LiCuAsO$_4$ (space group I$\bar{4}$, no. 82), for T = 300 K; ML-r2SCAN; heat capacity weighted anharmonic linewidth percent of frequency: 2.10
BaLu3GaAu3S10 (space group Pc), at 300 K; ML-r2SCAN; heat capacity weighted anharmonic linewidth percent of frequency: 3.60
Sr$_2$CuZnO$_2$Se$_2$ (space group P3m1, no. 156), for T = 300 K; ML-r2SCAN; heat capacity weighted anharmonic linewidth percent of frequency: 2.02
Ba2Li2Mn4O11 (space group Cmmm), at 300 K; ML-r²SCAN+U; heat capacity weighted anharmonic linewidth percent of frequency: 1.43
ZnInAlTeS$_3$ (space group P1, no. 1), for T = 300 K; ML-r²SCAN+rVV10; heat capacity weighted anharmonic linewidth percent of frequency: 1.25
CuMg$_2$WO$_6$ (space group C2, no. 5), for T = 300 K; ML-r²SCAN+U; heat capacity weighted anharmonic linewidth percent of frequency: 2.86
pseudobrookite-type Sc$_2$TiO$_5$, for T = 300 K; ML-r2SCAN; heat capacity weighted anharmonic linewidth percent of frequency: 2.48
Sr$_3$La$_3$NbSi$_2$O$_{14}$ (space group P321, no. 150), for T = 300 K; ML-r2SCAN; heat capacity weighted anharmonic linewidth percent of frequency: 4.36
ZnBeSi$_2$N$_4$ (space group I$\bar{4}$, no. 82), for T = 300 K; ML-r2SCAN; heat capacity weighted anharmonic linewidth percent of frequency: 0.45
Cd$_3$BeSe$_4$ (space group P$\bar{4}$3m, no. 215), for T = 300 K; ML-r2SCAN; heat capacity weighted anharmonic linewidth percent of frequency: 1.57
AsPNClO$_{10}$ (space group Pnma, no. 62), for T = 300 K; ML-r2SCAN; heat capacity weighted anharmonic linewidth percent of frequency: 4.10
Li$_2$HgSiTe$_4$ (space group P2, no. 3), for T = 300 K; ML-r2SCAN; heat capacity weighted anharmonic linewidth percent of frequency: 3.39
NaLi$_2$As (space group Pmmn, no. 59), for T = 300 K; ML-r2SCAN; heat capacity weighted anharmonic linewidth percent of frequency: 3.45
Sr$_3$Ni$_2$O$_5$ (space group Immm, no. 71), for T = 300 K; ML-r²SCAN+U; heat capacity weighted anharmonic linewidth percent of frequency: 2.34
ZnZrTa$_2$O$_8$ (space group P2, no. 3), for T = 300 K; ML-r2SCAN; heat capacity weighted anharmonic linewidth percent of frequency: 2.81
Sr2(BO3)Br (space group P321), at 300 K; ML-r2SCAN; heat capacity weighted anharmonic linewidth percent of frequency: 2.48
ordered SiTe$_{0.5}$Se$_{1.5}$ (space group Pm, no. 6), for T = 300 K; ML-r²SCAN+rVV10; heat capacity weighted anharmonic linewidth percent of frequency: 2.00
Ag2MgSnS4 (space group I-4), at 300 K; ML-r²SCAN+rVV10; heat capacity weighted anharmonic linewidth percent of frequency: 4.60
Zn2Sb2O7 (space group Fd-3m), at 300 K; ML-r2SCAN; heat capacity weighted anharmonic linewidth percent of frequency: 4.20
Cu$_3$Ni(OH)$_6$Cl$_2$ (space group P$\bar{3}$m1, no. 164), for T = 300 K; ML-r²SCAN+rVV10; heat capacity weighted anharmonic linewidth percent of frequency: 3.26
NaPrSe$_2$ (space group R$\bar{3}$m, no. 166), for T = 300 K; ML-r²SCAN+rVV10; heat capacity weighted anharmonic linewidth percent of frequency: 2.07
ordered Ba0.5Sr0.5AgN (space group P-3m1), at 300 K; ML-r²SCAN+rVV10; heat capacity weighted anharmonic linewidth percent of frequency: 3.15
Ba$_3$Se$_2$O$_9$ (space group P6$_3$/mmc, no. 194), for T = 300 K; ML-r2SCAN; heat capacity weighted anharmonic linewidth percent of frequency: 2.83
C$_{16}$H$_{13}$NO$_3$S (space group P$\bar{1}$, no. 2), for T = 300 K; ML-r2SCAN; heat capacity weighted anharmonic linewidth percent of frequency: 4.36